Learned estimates of DFT results (not calculations).

With ML-r²SCAN+rVV10, we obtain for CaAgCdCl5 (C2/c) an E_f of -1.68 eV per atom. With ML-DFT (r2SCAN), we obtain for the strontium tin silicide Sr₂Sn₂Si (Cmcm) an E_f of -0.55 eV per atom.